## I4<sub>1</sub>/amd YSi<sub>2</sub>(001) deposited on P2<sub>1</sub>2<sub>1</sub>2<sub>1</sub> GeF<sub>2</sub>(011)
ML-r2SCAN+rVV10 with HSE06 band edges results
remark: this method failed a lab check
Φ<sub>Bn</sub>: 2.38 eV